Formula & Space group & Functional & Reflectivity (650 nm) [%] \\
\hline
orthorhombic MgSrSb2 & Pmmn, orthorhombic & ML-DFT-r2SCAN & 32.6 \\